| Formula | Space group | System | Method | Defect formation enthalpy ΔH_f [eV] |
|---|---|---|---|---|
| RuV2 | I4/mmm, no. 139 | neutral ruthenium vacancy defect, Ru-rich | ML-r²SCAN | 3.08 |
| thallium monosulfide | P63/mmc, no. 194 | neutral sulfur vacancy defect, S-rich | ML-r²SCAN+rVV10 | 1.13 |
| MnGeP2O6 | P-1, no. 2 | neutral oxygen vacancy defect, O-rich | ML-r²SCAN+U | 4.10 |
| Li5N | R-3m, no. 166 | neutral nitrogen vacancy defect, N-rich | ML-r²SCAN | 2.79 |
| Ta6Se | P-1, no. 2 | neutral tantalum vacancy defect, Ta-rich | ML-r²SCAN | 2.55 |
| SrAc2Te | Cmcm, no. 63 | neutral strontium vacancy defect, Sr-rich | ML-r²SCAN+rVV10 | 1.41 |
| C3SnO8 | Cmmm | neutral O vacancy, O-rich | ML-r²SCAN | 3.45 |
| elemental iron | Im-3m, no. 229 | neutral single vacancy, Fe-rich | ML-r²SCAN | 1.91 |
| Nb3Sc9Zr3N16 | Pm-3m, no. 221 | neutral zirconium vacancy defect, Zr-rich | ML-r²SCAN | 4.22 |
| HoScO3 | P42/n | neutral O vacancy, O-rich | ML-r²SCAN+U | 6.84 |
| nickel metasilicate | R-3, no. 148 | neutral nickel vacancy defect, Ni-rich | ML-r²SCAN | 4.84 |
| Ru3La5 | Cmmm, no. 65 | neutral ruthenium vacancy defect, Ru-rich | ML-r²SCAN | 0.47 |
| CuTi4Sb3 | Pmmn, no. 59 | neutral copper vacancy defect, Cu-rich | ML-r²SCAN | 0.75 |
| Sm2O2S | P-3m1 | neutral O vacancy, O-rich | ML-r²SCAN | 6.62 |
| K3Fe2O4 | Fdd2 | neutral O vacancy, O-rich | ML-r²SCAN | 4.53 |
| PtAgCoCr | P21/m, no. 11 | neutral platinum vacancy defect, Pt-rich | ML-r²SCAN | 2.20 |